{"formula": "cubic V7Rh", "sg": "Im-3m", "xc": "ML-r2SCAN", "ε″ (interband, 1.5 eV)": 34}
{"formula": "triclinic RbTi4B", "sg": "P-1", "xc": "ML-r2SCAN", "ε″ (interband, 1.5 eV)": 20}
{"formula": "tetragonal SrPtAl6", "sg": "P4/mmm", "xc": "ML-r2SCAN", "ε″ (interband, 1.5 eV)": 16}
{"formula": "cubic KRhUS3", "sg": "Ia-3", "xc": "ML-r2SCAN", "ε″ (interband, 1.5 eV)": 7}